Machine-learning estimates, not calculations

Task: estimate the estimated r²SCAN+rVV10 result for Co2MnAl(100)/rhombohedral MoS2(0001) (remark: this method failed a lab check: work of separation).
Answer: interface separation energy 1.54 J/m²

Q: What does estimated r²SCAN+rVV10 give for tetragonal GeO2(100)/CuInSe2(101)?
A: The interface separation energy is 0.27 J/m².

Q: What does estimated r²SCAN+rVV10 give for the Sr(111)–NiGe(011) interface (remark: this method has passed no lab check, and failed one on pairs that react)?
A: The work of interfacial separation per unit area is 2.04 J/m².

Q: What does estimated r²SCAN+rVV10 give for ErMg(100)/WC(10-10)?
A: The interface separation energy is 4.01 J/m².

Q: What does estimated r²SCAN+rVV10 give for the Ce(111)–NbO(110) interface (remark: this method has passed no lab check, and failed one on pairs that react)?
A: The work of interfacial separation per unit area is 3.15 J/m².

Task: estimate the estimated r²SCAN+rVV10 result for Zr2Ni(211)/NbSb2(001).
Answer: interface separation energy 3.19 J/m²

Q: What does estimated r²SCAN+rVV10 give for RuS2(100)/BaO(100)?
A: The interface separation energy is 0.66 J/m².

Q: What does estimated r²SCAN+rVV10 give for Pd(100)/ZrW2(110)?
A: The interface separation energy is 5.46 J/m².

Task: estimate the estimated r²SCAN+rVV10 result for SmRh(111)/hexagonal ZnS(0001)A [4H polytype] (remark: this method failed a lab check: work of separation).
Answer: interface separation energy 2.17 J/m²

Task: estimate the estimated r²SCAN+rVV10 result for LaRh2(111)/Nb(111).
Answer: interface separation energy 3.47 J/m²

Task: estimate the estimated r²SCAN+rVV10 result for Tm(0001)/SrSe(100) (remark: this method failed a lab check: work of separation).
Answer: interface separation energy 1.01 J/m²

Task: estimate the estimated r²SCAN+rVV10 result for the Ga(010)–LaInO3(100) interface (remark: this method failed a lab check: a work of adhesion's change between two substrates).
Answer: work of interfacial separation per unit area 1.47 J/m²